Estimates for ideal, clean interfaces

We ran surrogate r2SCAN+rVV10 on cubic YbHg (111)/α-V₂C (010) and found that its work of separation W_sep is 2.54 J/m2.
When Pm-3m HoRh(110) on Cmmm BiTi8O7(010) is calculated with surrogate r2SCAN+rVV10, the work of separation W_sep is 2.25 J/m2.
We ran surrogate r2SCAN+rVV10 on orthorhombic FeAl₃Si₂ (001)/cubic MgSe (100) (remark: this method failed a lab check: work of separation) and found that its work of separation W_sep is 0.88 J/m2.
We ran surrogate r2SCAN+rVV10 on tetragonal WSi₂ (110)/hexagonal MnSb (101̄1) and found that its work of separation W_sep is 2.52 J/m2.
When BaO (001) covered by RuAl (110) is calculated with surrogate r2SCAN+rVV10 (remark: this method failed a lab check: a work of adhesion's change between two substrates), the work of separation W_sep is 0.92 J/m2.
When cubic LaSe (100)/cubic Fe (110) is calculated with surrogate r2SCAN+rVV10, the work of separation W_sep is 1.68 J/m2.
We ran surrogate r2SCAN+rVV10 on cubic LaNi₂ (100)/cubic K₂SnCl₆ (100) (remark: this method failed a lab check: work of separation) and found that its work of separation W_sep is 2.05 J/m2.
When fcc Ag (110)/cubic YPt₃ (110) is calculated with surrogate r2SCAN+rVV10, the work of separation W_sep is 3.61 J/m2.
When cubic TiIr₃ (111)/α-Pa (101) is calculated with surrogate r2SCAN+rVV10, the work of separation W_sep is 5.23 J/m2.
We ran surrogate r2SCAN+rVV10 on tetragonal Ti₄O₅ (101)/hexagonal Ru₇B₃ (0001) and found that its work of separation W_sep is 4.97 J/m2.
When cubic HfRu (111)/tetragonal NbAs (101) is calculated with surrogate r2SCAN+rVV10, the work of separation W_sep is 3.64 J/m2.
We ran surrogate r2SCAN+rVV10 on trigonal Ni₂In₃ (0001)/antifluorite Na₂O (111) (remark: this method failed a lab check: work of separation) and found that its work of separation W_sep is 0.54 J/m2.
When tetragonal CuAl₂ (101)/bcc Ta (110) is calculated with surrogate r2SCAN+rVV10, the work of separation W_sep is 3.69 J/m2.
When cubic Li₃Sb (111)/cubic C (111) is calculated with surrogate r2SCAN+rVV10, the work of separation W_sep is 1.83 J/m2.
When fcc Pb (111)/tetragonal Ba₂Nb₅O₉ (001) is calculated with surrogate r2SCAN+rVV10, the work of separation W_sep is 0.86 J/m2.
We ran surrogate r2SCAN+rVV10 on cubic TaC (100)/tetragonal Hf₅Te₄ (100) and found that its work of separation W_sep is 0.66 J/m2.
When I4/mcm Ta2Si(112) on P63/mmc Mg(10-11) is calculated with surrogate r2SCAN+rVV10, the work of separation W_sep is 2.35 J/m2.
We ran surrogate r2SCAN+rVV10 on Al(111) on CaMoO4(112) (scheelite structure) (remark: this method failed a lab check: a work of adhesion's change between two substrates) and found that its work of separation W_sep is 0.64 J/m2.
When P63/mcm Zr5Al3C(0001) on P-3m1 Ta2C(0001) is calculated with surrogate r2SCAN+rVV10, the work of separation W_sep is 4.49 J/m2.
When fcc Au (111)/hexagonal Hf₅Al₃N (0001) is calculated with surrogate r2SCAN+rVV10, the work of separation W_sep is 3.68 J/m2.
When β-W (111)/cubic LaMg₂ (111) is calculated with surrogate r2SCAN+rVV10, the work of separation W_sep is 3.43 J/m2.
We ran surrogate r2SCAN+rVV10 on Pmmm KAuO2(010) on R-3m CuRhO2(01-12) and found that its work of separation W_sep is 0.44 J/m2.
When Fm-3m Ir(110) on Fd-3m La2Zr2O7(110) is calculated with surrogate r2SCAN+rVV10 (remark: this method failed a lab check: work of separation), the work of separation W_sep is 1.54 J/m2.
When LaPO₄ (001) covered by Pb (111) is calculated with surrogate r2SCAN+rVV10 (remark: this method failed a lab check: a work of adhesion's change between two substrates), the work of separation W_sep is 0.4 J/m2.
When cubic ScAl₃ (111)/trigonal HfS₂ (0001) is calculated with surrogate r2SCAN+rVV10 (remark: this method failed a lab check: work of separation), the work of separation W_sep is 0.73 J/m2.
When rhombohedral YOF (0001)/trigonal Ho₂O₂Se (0001) is calculated with surrogate r2SCAN+rVV10, the work of separation W_sep is 1.52 J/m2.
When monoclinic ZrTe₃ (001)/fcc Cu (111) is calculated with surrogate r2SCAN+rVV10, the work of separation W_sep is 1.21 J/m2.
We ran surrogate r2SCAN+rVV10 on rhombohedral NiS (112̄0)/enargite Cu₃AsS₄ (010) (remark: this method failed a lab check: work of separation) and found that its work of separation W_sep is 0.6 J/m2.
We ran surrogate r2SCAN+rVV10 on hexagonal Sr (101̄1)/tetragonal TaAs (103) and found that its work of separation W_sep is 1.79 J/m2.
When tetragonal CuAu (001)/pyrite-type PtAs₂ (110) is calculated with surrogate r2SCAN+rVV10 (remark: this method failed a lab check: work of separation), the work of separation W_sep is 2.67 J/m2.
We ran surrogate r2SCAN+rVV10 on tetragonal InGaAs₂ (100) [zincblende (110)]/tetragonal AgAlS₂ (101) and found that its work of separation W_sep is 0.82 J/m2.
When fcc Ag (110)/hexagonal CdSe (101̄0) is calculated with surrogate r2SCAN+rVV10 (remark: this method failed a lab check: work of separation), the work of separation W_sep is 0.95 J/m2.